# Surrogate-model predictions for real and hypothetical materials

ML-DFT-HSE06 run on SrCu6Si3SnAu2Se13 (P1) finished: electronic permittivity = 7.99
ML-DFT-HSE06 run on monoclinic SnZr₃O₈ (P2) finished: electronic permittivity = 4.24
ML-DFT-r2SCAN run on CaNb2O6 (Pbcn) finished: electronic permittivity = 4.33
ML-DFT-HSE06 run on orthorhombic Gd₃Se₃BrCl₂O₁₂ (Pbcn) finished: electronic permittivity = 3.12
ML-r2SCAN and r2SCAN+rVV10 run on Sr3InP3 (Pnma) finished: electronic permittivity = 7.90
ML-r2SCAN+U+rVV10 and HSE06 run on monoclinic CrCsCl₃ (Pc) finished: electronic permittivity = 2.97
ML-r2SCANh run on orthorhombic Al₂Sc₂As₂O₉ (Fmmm) finished: electronic permittivity = 3.56
ML-r2SCAN and r2SCAN+rVV10 run on orthorhombic PoSeS (Pbca) finished: electronic permittivity = 14.2